Surrogate-model predictions

α-quartz silica, P replacing Si adjacent to Ge replacing Si
functional: surrogate HSE06
remark: shallow levels aren't counted
(+/−) defect level above the top of the valence band: 5.52 eV

rutile GeO2 (P42/mnm), Ag on Ge's site next to Ag on Ge's site
functional: estimated HSE06
remark: shallow levels aren't counted
(4−/5−) defect level above the top of the valence band: 2.82 eV

m-zirconia, O interstitial adjacent to La replacing Zr
functional: ML-predicted HSE06
remark: shallow levels aren't counted
(−/3−) defect level above the top of the valence band: 2.65 eV

3C-SiC (F-43m), Bi on Si's site next to Ni on C's site
functional: estimated HSE06
remark: shallow levels aren't counted
(3+/2+) defect level above the top of the valence band: 0.12 eV

zinc oxide, Zn-site vacancy adjacent to Y replacing Zn
functional: ML-estimated HSE06
remark: shallow levels aren't counted
(+/0) defect level above the top of the valence band: 0.33 eV

rutile tin dioxide, N replacing O adjacent to B replacing Sn
functional: ML-HSE06
remark: shallow levels aren't counted
(2+/−) defect level above the top of the valence band: 1.78 eV

monoclinic hafnium oxide (P21/c), interstitial Cr atom adjacent to S replacing O
functional: surrogate HSE06
remark: shallow levels aren't counted
(7+/5+) defect level above the top of the valence band: 0.89 eV

corundum (alumina), Sn replacing Al adjacent to Li replacing Al
functional: ML-predicted HSE06
remark: shallow levels aren't counted
(+/0) defect level above the top of the valence band: 0.83 eV

rhombohedral LaAlO3 (R-3c), Be on Al's site next to Na on Al's site
functional: surrogate HSE06
remark: shallow levels aren't counted
(0/−) defect level above the top of the valence band: 0.93 eV

C (Fd-3m), P on C's site next to interstitial N
functional: estimated HSE06
remark: shallow levels aren't counted
(0/−) defect level above the top of the valence band: 5.1 eV

hexagonal lanthanum oxide (P-3m1), interstitial F atom adjacent to Zr replacing La
functional: ML-estimated HSE06
remark: shallow levels aren't counted
(+/0) defect level above the top of the valence band: 0.84 eV

tetragonal strontium titanate, P replacing Sr adjacent to O on the Sr site
functional: estimated HSE06
remark: shallow levels aren't counted
(5+/4+) defect level above the top of the valence band: 1.41 eV

HfZrO4 (Pc), Ba on Hf's site next to interstitial H, an ordered alloy
functional: ML-HSE06
remark: shallow levels aren't counted
(2+/+) defect level above the top of the valence band: 0.63 eV

ceria (CeO2) (Fm-3m), Sn replacing Ce adjacent to Fe replacing Ce
functional: surrogate HSE06
remark: shallow levels aren't counted
(3−/4−) defect level above the top of the valence band: 3.51 eV

bixbyite indium oxide (Ia-3), Zn replacing In adjacent to Cd replacing In
functional: surrogate HSE06
remark: shallow levels aren't counted
(−/2−) defect level above the top of the valence band: 1.46 eV

monoclinic IGZO (P2/m), La replacing In adjacent to I replacing O, ordered alloy structure
functional: ML-HSE06
remark: shallow levels aren't counted
(3+/2+) defect level above the top of the valence band: 0.3 eV

magnesium oxide, P replacing O adjacent to Al replacing Mg
functional: ML-HSE06
remark: shallow levels aren't counted
(6+/4+) defect level above the top of the valence band: 0.25 eV

zircon-type hafnium silicate, interstitial H atom adjacent to Be replacing Si
functional: ML-HSE06
remark: shallow levels aren't counted
(−/3−) defect level above the top of the valence band: 6.16 eV

β-Ga2O3 (C2/m), B on Ga's site next to interstitial Ni
functional: ML-HSE06
remark: shallow levels aren't counted
(2+/+) defect level above the top of the valence band: 2.58 eV

Si2N2O (Cmc21), In on Si's site next to In on Si's site
functional: estimated HSE06
remark: shallow levels aren't counted
(−/2−) defect level above the top of the valence band: 1.99 eV

rutile titanium dioxide (P42/mnm), interstitial Cu atom adjacent to B replacing Ti
functional: ML-predicted HSE06
remark: shallow levels aren't counted
(2+/+) defect level above the top of the valence band: 0.58 eV

cubic BAs (F-43m), N on As's site next to interstitial H
functional: ML-predicted HSE06
remark: shallow levels aren't counted
(+/0) defect level above the top of the valence band: 0.44 eV

wurtzite GaN (P63mc), Fe on Ga's site next to Y on Ga's site
functional: surrogate HSE06
remark: shallow levels aren't counted
(0/−) defect level above the top of the valence band: 2.7 eV

molybdenite (molybdenum disulfide) (P63/mmc), Ti replacing Mo adjacent to Al replacing Mo
functional: ML-predicted HSE06
remark: shallow levels aren't counted
(−/2−) defect level above the top of the valence band: 0.42 eV